Machine-learning estimates for materials that may not exist.

AgSbSnTe4 (space group I-4), at T = 300 K
functional: ML-r2SCAN+rVV10
isotopically pure κph: 0.63 W/m·K

Cr3Si contact to CdTe(001)
functional: ML-r²SCAN
interface energy E_int: 2.03 J m-2